Rough figures, taken from calculations and perturbed at random.

Within the approximate r2SCAN+rVV10 with HSE06 band edges approximation, the φ$_{Bn}$ for a NdHg(100) (Pm-3m) contact on Cu$_2$ZnSiTe$_4$(001) (I-42m) (remark: this method failed a lab check: a barrier's change between two metals on one substrate; 4f levels left out) takes the value 0.6 eV.
The φ$_{Bn}$ that approximate r2SCAN with HSE06 band edges assigns to NbIr3 on 4H-SiC(000-1) (remark: this method failed its lab check) is 1.03 eV.
The entry for C migration by the interstitial mechanism in BN (F-43m, zinc-blende, charge +2) records the approximate DFT (r2SCAN) 3D migration barrier as about 1.1 eV.
In this work, the complex binding energy (neutral pair from neutral constituents, > 0 is attractive) for the ($\mathrm{C_{Ga}}$–$\mathrm{Mn_{Ga}}$) defect complex in wurtzite GaN at the approximate hybrid DFT (HSE06) level is 2.3 eV.
Entry for the ($\mathrm{Ca_{Ga}}$–$\mathrm{Va_{Ga}}$) defect complex in wurtzite GaN (P6$_3$mc) (remark: Ca_Ga–v_Ga(+2) can rearrange into a lower defect; the host may rearrange around Ca_Ga–v_Ga(+2); Ca_Ga–v_Ga(+1) can rearrange into a lower defect; the host may rearrange around Ca_Ga–v_Ga(+1); Ca_Ga–v_Ga can rearrange into a lower defect): approximate DFT (r2SCAN) (+/2+) charge transition level above the VBM = about 0.22 eV.
What does approximate DFT (r2SCAN) give for the bulk-to-interface segregation energy ΔE$_{seg}$ (Al$_{0.25}$Ga$_{0.75}$N bulk reference) of Be incorporated on Al or Ga sites at the Al$_{0.25}$Ga$_{0.75}$N/GaN(0001) heterojunction interface (areal density 2.85 × 10¹⁴ cm⁻²)? about -0.05 eV.
Going by approximate DFT (r2SCAN), the 3D migration barrier for migration of the $\mathrm{As_{Si}}$–$\mathrm{Va_{Si}}$ pair in fluorite-type NiSi$_2$ (Fm-3m) should be 1.30 eV.
Estimated (4−/2−) charge transition level below the CBM for the ($\mathrm{P_{Si}}$–$\mathrm{Y_{Hf}}$) defect complex in hafnon (HfSiO$_4$) (remark: some electrons of P_Si–Y_Hf(-4) may be the host's own; P_Si–Y_Hf(-4) may not be converged) (approximate hybrid DFT (HSE06)): 0.89 eV.
In the case of $\mathrm{F_{i}}$ diffusion in rutile TiO$_2$ (P4$_2$/mnm, q=+1) (remark: At the highest saddle the closed shell isn't the lowest electronic state), the upper bound to the energy barrier for migration in three dimensions from approximate DFT (r2SCAN) is 2.80 eV.
The predicted complex binding energy (p-type limit, E$_F$ = E$_v$, > 0 is attractive) for the ($\mathrm{K_{Sn}}$–$\mathrm{K_{Sn}}$) defect complex in romarchite (SnO), using approximate hybrid DFT (HSE06), is -0.26 eV.
For reference, the approximate r2SCAN+rVV10 with HSE06 band edges barrier height for holes going from GeS to MgAl$_2$Se$_4$ for the MgAl$_2$Se$_4$/GeS vdW heterojunction (remark: this method failed a lab check: barrier for holes) is 0.7 eV.
We report the approximate hybrid DFT (HSE06) metastable (−/0) charge transition level below the CBM for the ($\mathrm{C_{O}}$–$\mathrm{C_{O}}$) defect complex in monoclinic Ga$_2$O$_3$ as about 1.80 eV.
Approximate hybrid DFT (HSE06) | F on O's site next to a vacancy of O in β-Ga2O3 (C2/m) | metastable (+/2+) charge transition level below the CBM | about 2.23 eV
For the dopant segregation energy (interface minus Si bulk) of S substituting for Ge or Si at the Si$_{0.75}$Ge$_{0.25}$/Si(110) heterointerface (areal density 1.19 × 10¹⁴ cm⁻²) (remark: the alloy is an ordered stand-in), approximate hybrid DFT (HSE06) yields about -0.08 eV.
Applied to migration of the $\mathrm{Cr_{Mo}}$–$\mathrm{Va_{Mo}}$ pair in bcc Mo (Im-3m), approximate DFT (r2SCAN) gives the E$_{form}$(vacancy) as 2.58 eV.
Entry for Cl migration by the vacancy mechanism in GeO2 (P42/mnm, rutile, on O's site, paired with a vacancy of O, charge +1): approximate DFT (r2SCAN) 3D migration barrier = about 5.0 eV.
When C on Al's site next to Mg on Al's site in α-Al2O3 (R-3c) is treated with approximate hybrid DFT (HSE06), the (2+/3+) charge transition level above the VBM is -0.03 eV.
